# A fitted model's guesses for materials that may not exist (not first-principles results)

Ag3Sn2Ge3P6 in I-43m by ML-r2SCAN meta-GGA -> maximum TSM electromechanical coupling k² 0.0 %
Sc3ZrSb4 in Cmmm by ML-r2SCAN+rVV10 -> product of electrical resistivity ρ and carrier mean free path λ 24.8 ×10⁻¹⁶ Ω m²
Sr2GeSi3O10 in P21 by ML-r2SCAN meta-GGA -> vibrational contribution to the free energy at 298 K 60 meV/atom
Ti13In3 in I-43d by ML-r2SCAN meta-GGA -> imaginary part of the interband dielectric function at 0.75 eV 55
cesium potassium copper fluoride Cs2KCuF6 in R3 by ML-r2SCAN meta-GGA -> atomic volume 18.6 Å3/atom
Ho2Au2Sn intermetallic in P4/mbm by ML-r2SCAN meta-GGA (remark: 4f moments left out) -> magnetic moment per atom 0.000 μ_B/atom
potassium fluoride in Pbcm by ML-r2SCAN+rVV10 and r2SCAN -> Fröhlich coupling constant α for holes 14.5
ordered Mg0.5Hg0.5Te in R3 by ML-r2SCAN+rVV10 -> minimum lattice thermal conductivity κ_min 0.311 W m⁻¹ K⁻¹